{"formula": "crystalline W₃Ru on top of amorphous ZrO₂, interfacial oxygen 7 nm⁻²", "xc": "ML-r2SCAN", "remark": "a learned potential made the glass", "W_sep (unrelaxed) [J m⁻²]": 2.64}
{"formula": "As₂S₃ in bilayer form", "xc": "ML-r2SCAN+rVV10", "remark": "this method failed a lab check", "interfacial work of separation [J m⁻²]": 0.261}
{"formula": "Sr4Pt2ZrTiO12", "sg": "R-3m", "case": "O vacancy", "xc": "an ML model of the study of a defect (r2SCAN+rVV10, against HSE06's band edges)", "remark": "further charges may be stable", "E_f(defect) at EF = (EV + EC)/2 for the most favorable chemical potentials [eV]": 2.08}
{"formula": "trigonal AgMgRhF₆", "sg": "P3̄1c", "xc": "ML-r2SCAN", "remark": "without LO-TO splitting", "highest-frequency Γ mode without LO–TO splitting [cm^-1]": 555}